Estimated by a model fitted to DFT

| Crystal | Functional | Remark | Result |
|---|---|---|---|
| YOF (01-12) grown on Ba2ZnAs2 (110) | ML-estimated r2SCAN+rVV10 | - | interface separation energy 0.44 J/m² |
| Cu2O (111) (cuprite type)–Cd (0001) interface | ML-estimated r2SCAN+rVV10 | this method failed a lab check: a work of adhesion's change between two substrates | work of interfacial separation per unit area 1.23 J/m² |